Properties predicted by machine learning for known or invented materials (not simulated directly):

Task: estimate the ML model of a dielectric-dependent hybrid with spin–orbit coupling result for a Ba0.5Sr0.5Zr0.5Hf0.5O3/SrSn0.5Ge0.5O3 heterostructure, pseudomorphic on YScO3(001) (remark: this method failed a lab check).
Answer: hole barrier from the first layer into the second -0.07 eV

Q: What does an ML model of a dielectric-dependent hybrid with spin–orbit coupling give for BaSnO3/KNbO3 on Sr0.5Pb0.5Hf0.75Sn0.25O3(001) (remark: this method failed a lab check)?
A: The hole barrier from the first layer into the second is -0.67 eV.

Task: estimate the ML model of a dielectric-dependent hybrid with spin–orbit coupling result for a PbTiO3/KNb0.75Sb0.25O3 heterostructure, pseudomorphic on SrHfO3(001) (remark: this method failed a lab check).
Answer: hole barrier from the first layer into the second 1.01 eV

Task: estimate the ML model of a dielectric-dependent hybrid with spin–orbit coupling result for a β-AlIn0.25Ga0.75O3/β-(Al0.75In0.25)2O3 heterostructure, pseudomorphic on β-Al0.5Ga1.5O3(−201) (remark: this method failed a lab check).
Answer: hole barrier from the first layer into the second -0.02 eV

Task: estimate the ML model of a dielectric-dependent hybrid with spin–orbit coupling result for La0.5Y0.5Al0.75In0.25O3/Ba0.5Sr0.5Ti0.25Ge0.75O3 on GdScO3(001) (remark: this method failed a lab check).
Answer: hole barrier from the first layer into the second -0.35 eV

Q: What does an ML model of a dielectric-dependent hybrid with spin–orbit coupling give for β-Al0.5In0.5GaO3/β-Ga2O3 on β-Al0.5Ga1.5O3(010) (remark: this method failed a lab check)?
A: The hole barrier from the first layer into the second is 0.27 eV.

Task: estimate the ML model of a dielectric-dependent hybrid with spin–orbit coupling result for a La0.5Y0.5ScO3/PbZrO3 heterostructure, pseudomorphic on KTaO3(001) (remark: this method failed a lab check).
Answer: hole barrier from the first layer into the second -0.78 eV

Q: What does an ML model of a dielectric-dependent hybrid with spin–orbit coupling give for La0.5Bi0.5Ga0.75In0.25O3/LaGaO3 on Ba0.5Sr0.5TiO3(001) (remark: this method failed a lab check)?
A: The hole barrier from the first layer into the second is 0.75 eV.

Q: What does an ML model of a dielectric-dependent hybrid with spin–orbit coupling give for a β-Al0.25In0.25Ga1.5O3/β-(Al0.75In0.25)2O3 heterostructure, pseudomorphic on β-Al0.25Ga1.75O3(010) (remark: this method failed a lab check)?
A: The hole barrier from the first layer into the second is 0.25 eV.

Task: estimate the ML model of a dielectric-dependent hybrid with spin–orbit coupling result for a K0.5Ag0.5TaO3/KTa0.75Nb0.25O3 heterostructure, pseudomorphic on PbSnO3(001) (remark: this method failed a lab check).
Answer: hole barrier from the first layer into the second 0.10 eV

Task: estimate the ML model of a dielectric-dependent hybrid with spin–orbit coupling result for a La0.5Y0.5ScO3/LaScO3 heterostructure, pseudomorphic on PrScO3(001) (remark: this method failed a lab check).
Answer: hole barrier from the first layer into the second -0.01 eV

Task: estimate the ML model of a dielectric-dependent hybrid with spin–orbit coupling result for a PbHf0.75Sn0.25O3/K0.5Ag0.5TaO3 heterostructure, pseudomorphic on La0.5Y0.5ScO3(001) (remark: this method failed a lab check).
Answer: hole barrier from the first layer into the second 0.54 eV

Task: estimate the ML model of a dielectric-dependent hybrid with spin–orbit coupling result for a Ca0.5Pb0.5HfO3/NaTaO3 heterostructure, pseudomorphic on KNb0.5Sb0.5O3(001) (remark: this method failed a lab check).
Answer: hole barrier from the first layer into the second 1.16 eV

Task: estimate the ML model of a dielectric-dependent hybrid with spin–orbit coupling result for a SrSn0.25Ti0.75O3/AgNbO3 heterostructure, pseudomorphic on GdScO3(001) (remark: this method failed a lab check).
Answer: hole barrier from the first layer into the second -0.81 eV

Task: estimate the ML model of a dielectric-dependent hybrid with spin–orbit coupling result for a Ca0.5Pb0.5Zr0.25Hf0.75O3/KTaO3 heterostructure, pseudomorphic on NaSbO3(001) (remark: this method failed a lab check).
Answer: hole barrier from the first layer into the second 1.46 eV

Q: What does an ML model of a dielectric-dependent hybrid with spin–orbit coupling give for a β-Al0.25In0.25Ga1.5O3/β-AlIn0.25Ga0.75O3 heterostructure, pseudomorphic on β-Ga2O3(010) (remark: this method failed a lab check)?
A: The hole barrier from the first layer into the second is 0.09 eV.